# Machine-learning estimates for materials that may not exist (not first-principles results)

| compound | theory | remark | n-type Schottky barrier height [eV] |
|---|---|---|---|
| Hf5Si3 on Si(001), with segregated P | ML-r2SCAN with HSE06 band edges | this method failed a lab check | 0.29 |
| ZnO(0001) contacted by ScZn | ML-r2SCAN with HSE06 band edges | this method failed a lab check | -0.54 |
| ScNiGa2 on AlSb(001) | ML-r2SCAN with HSE06 band edges | this method failed a lab check | 0.79 |
| VIr3 on ZnO(0001) | ML-r2SCAN with HSE06 band edges | this method failed a lab check | -0.48 |